ML estimates for known or invented materials.

With ML-r2SCAN+rVV10, we obtain for amorphous W79Ag21 oxide (remark: a learned potential made the glass) a formation energy of -2.12 eV atom⁻¹.

With ML-r2SCAN+rVV10, we obtain for amorphous Ti59La41 oxynitride with 43% N (remark: a learned potential made the glass) a formation energy of -2.72 eV atom⁻¹.